Calculated results with some random noise added

According to approximate HSE06, Ba on the Hf sublattice and N substituting for O on neighbouring sites in monoclinic HfO2 has a +2/-1 level relative to the VBM of 2.42 eV.